## a-S0.72Se0.22Sn0.06
ML-DFT-r2SCAN results
remark: a learned potential made the glass
low-frequency dielectric constant: 5.9

## amorphous As22Ge11Se28Te39
ML-DFT-r2SCAN results
remark: a learned potential made the glass
low-frequency dielectric constant: 17

## a-Te0.47Zr0.34Se0.19
ML-DFT-r2SCAN results
remark: a learned potential made the glass
low-frequency dielectric constant: 22

## amorphous Si55Au40Al5 oxide
ML-DFT-r2SCAN results
remark: a learned potential made the glass
low-frequency dielectric constant: 6.7

## amorphous Al70Sr19Hf11 oxynitride with 46% N
ML-DFT-r2SCAN results
remark: a learned potential made the glass
low-frequency dielectric constant: 12

## amorphous tantalum strontium oxynitride (Ta0.93Sr0.07O2.02N0.25)
ML-DFT-r2SCAN results
remark: a learned potential made the glass
low-frequency dielectric constant: 20

## a-Li0.47Si0.41Ti0.12O1.3
ML-DFT-r2SCAN results
remark: a learned potential made the glass
low-frequency dielectric constant: 8

## a-Ta0.5Te0.3Ti0.15Nb0.05O2.27
ML-DFT-r2SCAN results
remark: a learned potential made the glass
low-frequency dielectric constant: 21

## amorphous Si76Y20Au4 oxynitride with 32% N
ML-DFT-r2SCAN results
remark: a learned potential made the glass
low-frequency dielectric constant: 9

## amorphous Si32Al32La29Hf7 oxide
ML-DFT-r2SCAN results
remark: a learned potential made the glass
low-frequency dielectric constant: 12

## a-In0.46Sn0.32Mg0.22O1.55
ML-DFT-r2SCAN results
remark: a learned potential made the glass
low-frequency dielectric constant: 15

## a-Hf0.49Zr0.39Al0.12O1.94
ML-DFT-r2SCAN results
remark: a learned potential made the glass
low-frequency dielectric constant: 20

## amorphous Cr42Si36Ga22 oxynitride with 43% N
ML-DFT-r2SCAN results
remark: a learned potential made the glass
low-frequency dielectric constant: 12

## amorphous Ti58La42 oxide
ML-DFT-r2SCAN results
remark: a learned potential made the glass
low-frequency dielectric constant: 26

## a-In0.67Sn0.24Hf0.09O1.67
ML-DFT-r2SCAN results
remark: a learned potential made the glass
low-frequency dielectric constant: 16

## a-Mg0.32Al0.24P0.23Si0.21O1.68
ML-DFT-r2SCAN results
remark: a learned potential made the glass
low-frequency dielectric constant: 6.4

## amorphous Sn44Zr25Al20Sb11 oxide
ML-DFT-r2SCAN results
remark: a learned potential made the glass
low-frequency dielectric constant: 15

## amorphous Hf72Ge14Sn14 oxide
ML-DFT-r2SCAN results
remark: a learned potential made the glass
low-frequency dielectric constant: 17

## amorphous Te56Nb44 oxide
ML-DFT-r2SCAN results
remark: a learned potential made the glass
low-frequency dielectric constant: 26

## a-S0.47Hf0.32Te0.21
ML-DFT-r2SCAN results
remark: a learned potential made the glass
low-frequency dielectric constant: 20

## a-Sc0.58La0.22Nb0.2O1.7
ML-DFT-r2SCAN results
remark: a learned potential made the glass
low-frequency dielectric constant: 23

## a-P0.51Mg0.49O1.76
ML-DFT-r2SCAN results
remark: a learned potential made the glass
low-frequency dielectric constant: 6.3

## amorphous P43Nb35Bi22 oxide
ML-DFT-r2SCAN results
remark: a learned potential made the glass
low-frequency dielectric constant: 16

## amorphous Ca36H33C15O16 at 1.851 g/cm³
ML-DFT-r2SCAN results
remark: a learned potential made the glass
low-frequency dielectric constant: 11

## amorphous Co88Zr12 oxide
ML-DFT-r2SCAN results
remark: a learned potential made the glass
low-frequency dielectric constant: 15

## a-TiGeHfOx (Ti:Ge:Hf = 56:32:12)
ML-DFT-r2SCAN results
remark: a learned potential made the glass
low-frequency dielectric constant: 17

## a-Te0.52Sb0.27Ge0.21
ML-DFT-r2SCAN results
remark: a learned potential made the glass
low-frequency dielectric constant: 42

## a-Sn0.56Mg0.26Hf0.12In0.06O1.71
ML-DFT-r2SCAN results
remark: a learned potential made the glass
low-frequency dielectric constant: 15

## amorphous Si93N7 oxynitride with 40% N
ML-DFT-r2SCAN results
remark: a learned potential made the glass
low-frequency dielectric constant: 5.9

## amorphous silicon-carbon (53 at.% Si and 47 at.% C, 2.861 g/cc)
ML-DFT-r2SCAN results
remark: a learned potential made the glass
low-frequency dielectric constant: 14

## amorphous Al50Hf44Zr6 oxide
ML-DFT-r2SCAN results
remark: a learned potential made the glass
low-frequency dielectric constant: 14

## a-Al0.6B0.27Zn0.13O1.44
ML-DFT-r2SCAN results
remark: a learned potential made the glass
low-frequency dielectric constant: 8